# Estimates from a network trained on simulations for real and hypothetical materials

Task: estimate the ML-DFT-r2SCAN result for amorphous Sn71Al16Mg13 oxide (remark: a learned potential made the glass).
Answer: static dielectric constant 13

Q: What does ML-DFT-r2SCAN give for amorphous Si53B34Ga13 oxynitride with 35% N (remark: a learned potential made the glass)?
A: The static dielectric constant is 5.5.

Q: What does ML-DFT-r2SCAN give for amorphous Cu88Zr12 oxide (remark: a learned potential made the glass)?
A: The static dielectric constant is 15.

Task: estimate the ML-DFT-r2SCAN result for amorphous In63Al16Ga13Zn8 oxide (remark: a learned potential made the glass).
Answer: static dielectric constant 14

Task: estimate the ML-DFT-r2SCAN result for non-crystalline SiBLaOx (Si:B:La = 59:29:12) (remark: a learned potential made the glass).
Answer: static dielectric constant 5.7

Q: What does ML-DFT-r2SCAN give for non-crystalline GeBaOx (Ge:Ba = 55:45) (remark: a learned potential made the glass)?
A: The static dielectric constant is 11.

Q: What does ML-DFT-r2SCAN give for non-crystalline TeZrZnHfOx (Te:Zr:Zn:Hf = 49:38:8:5) (remark: a learned potential made the glass)?
A: The static dielectric constant is 18.

Q: What does ML-DFT-r2SCAN give for non-crystalline LuAlBaOx (Lu:Al:Ba = 47:32:21) (remark: a learned potential made the glass)?
A: The static dielectric constant is 13.

Task: estimate the ML-DFT-r2SCAN result for non-crystalline Si-B-Hf-O-N (cation ratio Si:B:Hf = 41:33:26, N/(N+O) = 0.28) (remark: a learned potential made the glass).
Answer: static dielectric constant 8

Q: What does ML-DFT-r2SCAN give for amorphous Al35Zn29In28Ga8 oxide (remark: a learned potential made the glass)?
A: The static dielectric constant is 12.

Q: What does ML-DFT-r2SCAN give for non-crystalline Ta-B-O-N (cation ratio Ta:B = 94:6, N/(N+O) = 0.17) (remark: a learned potential made the glass)?
A: The static dielectric constant is 21.

Q: What does ML-DFT-r2SCAN give for non-crystalline Ga–Ge–Te–Se (45 at.% Ga, 13 at.% Ge, 31 at.% Te and 11 at.% Se) (remark: a learned potential made the glass)?
A: The static dielectric constant is 17.